Calculated results with some random noise added

crystal, space group, system, theory, remark, result
monoclinic HfO2, -, Y_Hf-Zr_Hf complex, approximate HSE06, -, location of ε(0/-1) above the valence band edge 0.88 eV
wurtzite ZnO, P63mc, one N atom in place of a host O atom and the Li_Zn substitutional defect on neighbouring sites, approximate HSE06, at or just beyond a band edge in HSE06, transition level for -1/-2 relative to the VBM 3.08 eV